# A fitted model's guesses (not first-principles results)

When Pr2O3/Si is calculated with ML-r2SCAN with hybrid band edges, after melting in r2SCAN (remark: this method failed a lab check; 4f levels left out), the CBO (Pr2O3 − Si) is 1.6 eV.